{"formula": "Si channel with an amorphous Zr0.8Sc0.2O1.9 dielectric", "xc": "ML-r²SCAN with hybrid band edges, after melting in r²SCAN", "remark": "this method failed a lab check", "conduction band offset of Zr0.8Sc0.2O1.9 with respect to Si [eV]": 1.19}
{"formula": "Rb3SbO3", "sg": "P213", "case": "at 300 K", "xc": "ML-r²SCAN", "lattice thermal conductivity κ_pure of isotopically pure material [W/m·K]": 0.60}